IrCuMg$_{3}$O$_{6}$ (C2/c, monoclinic), neutral missing magnesium atom, magnesium-rich environment; ML-r2SCAN; E$_{f}$ 5.35 eV
In$_{2}$Ba$_{4}$Se$_{2}$S$_{5}$ (P4/mbm, tetragonal), neutral missing sulfur atom, sulfur-rich environment; ML-r2SCAN+rVV10; E$_{f}$ 2.52 eV
C28H16N4O2S2 (P-1), neutral O vacancy, O-rich; ML-r2SCAN; E$_{f}$ 2.99 eV
SrNa$_{4}$Sb$_{2}$ (R$\bar{3}$m, rhombohedral), neutral missing antimony atom, antimony-rich environment; ML-r2SCAN+rVV10; E$_{f}$ 3.60 eV
GaRuFeTi (F$\bar{4}$3m, cubic), neutral missing ruthenium atom, ruthenium-rich environment; ML-r2SCAN; E$_{f}$ 1.25 eV
VNb$_{3}$Mg$_{2}$N$_{6}$ (P6$_{3}$/mcm, hexagonal), neutral missing nitrogen atom, nitrogen-rich environment; ML-r2SCAN; E$_{f}$ 3.45 eV
AlCu$_{6}$Mn (P$\bar{6}$m2, hexagonal), neutral missing aluminum atom, aluminum-rich environment; ML-r2SCAN; E$_{f}$ 2.11 eV
VAgCs$_{2}$Te$_{4}$ (Fddd, orthorhombic), neutral missing tellurium atom, tellurium-rich environment; ML-r2SCAN+rVV10; E$_{f}$ 2.21 eV
Ba3Ag4Ga4 (Immm), neutral Ga vacancy, Ga-rich; ML-r2SCAN; E$_{f}$ 0.85 eV
Ce2MoO4(AsO4)2 (C2/c), neutral O vacancy, O-rich; ML-r2SCAN; E$_{f}$ 1.54 eV
Hf$_{3}$O$_{5}$ (P2$_{1}$, monoclinic), neutral missing oxygen atom, oxygen-rich environment; ML-r2SCAN; E$_{f}$ 6.31 eV
HgPtRb$_{2}$ (P4/mmm, tetragonal), neutral missing platinum atom, platinum-rich environment; ML-r2SCAN; E$_{f}$ 0.33 eV